According to ML-DFT (r2SCAN), tetragonal Co2SiO in I-42d, #122 has a θ_D (from mean phonon frequency) of 567 K.
At the ML-r2SCAN+rVV10 level, CrIn3Se4Cl4 in P-1 shows a θ_D (from mean phonon frequency) of 295 K.